ML estimates

With ML-r²SCAN+rVV10, we obtain for Pmn21 Cu2HgSiS4(010) on Pm-3m BaSnO3(100), fit 3 (remark: this method failed a lab check) an interface separation energy of 0.64 J/m².

Calculations on trigonal SrBiAlO4 (P3) with ML-r²SCAN yield a hole effective mass mp* of 6.1 mₑ.

Calculations on amorphous Ge63Mg37 oxide with ML-r²SCAN+rVV10 (remark: a learned potential made the glass) yield a Young modulus of 86 GPa.

With ML-HSE06 with spin–orbit coupling, we obtain for Al0.625Ga0.375Sb/InP on InP(001) (remark: this method failed a lab check) a VBO (first layer relative to the second layer) of 1.06 eV.